## TiGeBaOxNy glass (Ti:Ge:Ba = 83:11:6, O:N = 87:13)
ML-r2SCAN+rVV10 results
remark: a learned potential made the glass
modulus of elasticity in tension: 119 GPa

## a-HfO2 with a crystalline VWN2 overlayer, with 7 interfacial O atoms per nm²
ML-r2SCAN results
remark: a learned potential made the glass
ideal work of separation with unrelaxed surfaces: 3.77 J m⁻²

## tetragonal Mo5Ge3(110) grown on tetragonal Nb5Te4(110)
ML-r2SCAN+rVV10 results
remark: this method failed a lab check
work of separation W_sep: 1.82 J m⁻²

## LiTi16Ta5C14O9 [P1]
ML-HSE06 results
predicted band gap: 0.00 eV

## LuBi3O6 [Cmmm], at 300 K
ML-r2SCAN+U results
κ_lat without phonon-isotope scattering: 2.48 W/mK

## Ta2ZnN [P6_3/mmc]
ML-PBEsol results
predicted band gap: 0.00 eV

## CeOI [P1]
ML-r2SCAN+rVV10 results
mh*: 38 m0

## TiFe2GaC2 [P6_3/mmc]
ML-PBEsol results
modulus of elasticity in shear: 102 GPa

## Li2Ag4Te3 [Cm]
ML-r2SCAN+rVV10 results
me*: 0.150 m0

## amorphous W76Ta24 oxide
ML-r2SCAN with HSE06's shift results
remark: a learned potential made the glass; this method failed a lab check
predicted Tauc optical gap: 3.99 eV

## Cs2Cd3Se4 [Ibam]
ML-HSEsol results
predicted band gap: 2.62 eV

## Si0.06Sb0.14Te0.44Se0.36 glass
ML-r2SCAN+D3 results
remark: a learned potential made the glass
ΔEf: -0.05 eV/atom

## B0.78Si0.14Y0.08O1.57 glass
ML-r2SCAN results
remark: a learned potential made the glass
zero-frequency dielectric constant: 4.61

## La24Si5Ge5BiP [Immm]
ML-r2SCAN results
formation energy per atom: -0.71 eV/atom

## Ac3Cu2CoO9 [P-3m1]
ML-r2SCAN+U results
ωp: 1.53 eV

## Pr5GeSi2 [I4/mcm], Ge vacancy migration, path: the easiest
ML-r2SCAN on a learned potential's paths results
migration energy ΔEm: 2.16 eV

## junction between Al0.5Ga0.5As0.3125P0.6875 and HgxMg1−xS (x = 0.0625), pseudomorphic on CdS(001)
ML-HSE06 + spin-orbit coupling results
remark: this method failed a lab check
ΔEc (Hg0.0625Mg0.9375S relative to Al0.5Ga0.5As0.3125P0.6875): 0.18 eV

## amorphous Si57Sc43 oxide
an ML model of a learned potential results
density (d): 2.81 g/cm3

## Ba2MgAs2 [Cmc2_1], point defect C_As
ML-r2SCAN+rVV10 with HSE06 band edges results
remark: further charges may be stable
charge-state transition level (0/−) referenced to the VBM: 0.83 eV

## tetragonal zinc diphosphide (001)/monoclinic arsenic trisulfide (010) interface
ML-r2SCAN+rVV10 with HSE06 band edges results
ΔEv (ZnP2 relative to As2S3): 0.96 eV

## Ti0.13Te0.48Se0.39 glass
ML-r2SCAN with HSE06's shift results
remark: a learned potential made the glass; this method failed a lab check
predicted Tauc optical gap: 0.81 eV

## MgZnTe2 [Pnma], (011) face
ML-r2SCAN results
γ_surf: 0.27 J m⁻²

## Hf2Co2Si2C [C2/m]
ML-r2SCAN results
predicted band gap: 0.00 eV

## Ag0.07Ge0.54Te0.39 glass
ML-r2SCAN+rVV10 results
remark: a learned potential made the glass
mass per unit volume: 5.74 g/cm3